Surrogate-model predictions

crystal & method & remark & result \\
\hline
NiAl (110) on a UO$_{3}$ (110) substrate & estimated r2SCAN+rVV10 & this method failed a lab check: work of separation & separation work 1.65 J m⁻² \\
TaB$_{2}$ (0001) on a CuGaSe$_{2}$ (101) substrate & estimated r2SCAN+rVV10 & this method failed a lab check: work of separation & separation work 2.84 J m⁻² \\
NbRu (101) on a δ-NbN (100) substrate & estimated r2SCAN+rVV10 & - & separation work 3.75 J m⁻² \\
Pnma MoO3(100) on P31c Si3N4(10-10) & estimated r2SCAN+rVV10 & - & separation work 1.64 J m⁻² \\
P4/nmm SrHCl(001) on I-42d MgSiAs2(110) & estimated r2SCAN+rVV10 & - & separation work 0.34 J m⁻² \\
Tl(0001) on KBr(110) (rock salt structure) & estimated r2SCAN+rVV10 & this method failed a lab check: a work of adhesion's change between two substrates & ideal work of separation (W$_{sep}$) 0.3 J m⁻² \\
NbGa$_{3}$ (001) on a SrTiO$_{3}$ (100) substrate & estimated r2SCAN+rVV10 & this method failed a lab check: work of separation & separation work 2.39 J m⁻² \\
YPt$_{3}$ (100) on a ZnSb$_{2}$O$_{6}$ (100) substrate & estimated r2SCAN+rVV10 & this method failed a lab check: work of separation & separation work 2.57 J m⁻² \\
AlInAs$_{2}$ (100) [zincblende (110)] on a SrBi$_{2}$Ta$_{2}$O$_{9}$ (100) substrate & estimated r2SCAN+rVV10 & - & separation work 1.33 J m⁻² \\
NiAl (110) on a Ti$_{5}$Te$_{4}$ (110) substrate & estimated r2SCAN+rVV10 & - & separation work 1.09 J m⁻² \\
Pt (111) on a ζ-Fe2N-structured W$_{2}$C (101) substrate & estimated r2SCAN+rVV10 & this method has passed no lab check, and failed one on pairs that react & ideal work of separation (W$_{sep}$) 4.49 J m⁻² \\
ZnO$_{2}$H$_{2}$ (001) on a PdS$_{2}$ (001) substrate & estimated r2SCAN+rVV10 & - & separation work 0.31 J m⁻² \\
Ag (111) on a LaNbO$_{4}$ (22$\bar{1}$) substrate & estimated r2SCAN+rVV10 & this method failed a lab check: work of separation & separation work 0.78 J m⁻² \\
CrSi$_{2}$ (10$\bar{1}$0) on a cubic ZrO$_{2}$ (110) substrate & estimated r2SCAN+rVV10 & - & separation work 1.99 J m⁻² \\
ZrB$_{12}$ (110) on a RbSmS$_{2}$ (10$\bar{1}$4) substrate & estimated r2SCAN+rVV10 & this method failed a lab check: work of separation & separation work 1.34 J m⁻² \\
Ni (111) on a Pt$_{2}$Si (112) substrate & estimated r2SCAN+rVV10 & - & separation work 3.83 J m⁻² \\
Pd (001) on an orthorhombic perovskite-structured CaZrO$_{3}$ (001) substrate & estimated r2SCAN+rVV10 & this method failed a lab check: a work of adhesion's change between two substrates & ideal work of separation (W$_{sep}$) 1.37 J m⁻² \\
Fm-3m LiBr(100) on R-3m NaInS2(10-14) & estimated r2SCAN+rVV10 & - & separation work 0.62 J m⁻² \\
FeRh (110) on a BaSnO$_{3}$ (110) substrate & estimated r2SCAN+rVV10 & this method failed a lab check: work of separation & separation work 2.32 J m⁻² \\
R-3m LiPb(01-12) on Fm-3m TiN(100) & estimated r2SCAN+rVV10 & - & separation work 0.9 J m⁻² \\
YSe (100) on an orthorhombic SrZrO$_{3}$ (101) substrate & estimated r2SCAN+rVV10 & this method failed a lab check: work of separation & separation work 1.49 J m⁻² \\
Im-3m Cr(100) on P63/mmc Sc2O2S(0001) & estimated r2SCAN+rVV10 & this method failed a lab check: work of separation & separation work 1.82 J m⁻² \\
I4/mcm W5Si3(110) on Fm-3m Th(111) & estimated r2SCAN+rVV10 & - & separation work 3.51 J m⁻² \\
Ba$_{2}$Nb$_{5}$O$_{9}$ (001) on a Hf$_{2}$Si (101) substrate & estimated r2SCAN+rVV10 & - & separation work 2.21 J m⁻² \\